Estimates, from a fitted model

# ML-estimated fundamental band gap [electronvolts]; ML-estimated thermal conductivity [W/(m K)]; ML-estimated melting temperature [kelvins]; ML-estimated bulk modulus [GPa]
Gd0.9Eu0.1B3O6 [C2/c, #15]: 5.21 5.9 1500 140
PrF0.25Cl0.75O: 4.89 2.66 1800 90
Ba3ErO6Rh [R-3c]: 2.32 1.34 2000 110
SbCu(PS3)2: 1.72 1.42 770 26
NaIn0.71Al0.29Se2 [I-42d, #122]: 2.60 1.01 1000 28
Ho(AlTe2)3: 1.35 0.94 1200 27
Al4Tl5Se10: 1.62 0.59 1100 28
La2.4Gd0.6BTeO9: 4.25 1.65 1900 130
Sr0.4Pb0.6S: 1.82 1.11 1400 49
SrTa2Bi2Te9: 0.38 0.70 1200 35
Si0.97Sn0.03 [Fd-3m]: 1.04 45.1 1500 90
La0.78Y0.22H3: 2.08 3.34 1300 68
Zn0.85Mg0.15SO4: 6.67 2.18 1000 65
AgCdAs: 0.16 1.19 980 71
Nd8GeO14: 4.97 1.99 2200 140
AgBiTe0.4S1.6: 0.60 0.330 1000 53
Ni3Bi6S10I: 0.68 0.72 1100 42
ScCdS2Br: 2.62 1.87 1300 41
CsIn0.7Ga0.3Te2: 1.84 0.57 990 15
K4Al3Se14: 2.24 0.79 810 17
Gd4AlSbS9 [Aea2, #41]: 2.41 0.76 1500 64
AsS0.46Se0.54I [Pnma, #62]: 1.81 0.89 550 17
AgCo2K3S2O8: 2.78 1.52 990 42
Rb8Si0.99Ge0.01Te6: 2.18 0.56 950 13